ML estimates for possibly hypothetical materials:

P4/mmm MnGa (101)/F-43m BN (110) junction
functional: ML-r2SCAN+rVV10
remark: this method failed a lab check
work of separation: 1.22 J/m²